Estimates for ideal, clean interfaces

Q: What does ML-estimated r2SCAN+rVV10 give for P4/mmm TiAl(101) covered by Pnma Ni2Ge(001)?
A: The W_sep is 4.25 J/m2.

Q: What does ML-estimated r2SCAN+rVV10 give for I-42d AgAlSe2(101) covered by P4/nmm AgLaOS(102)?
A: The W_sep is 0.66 J/m2.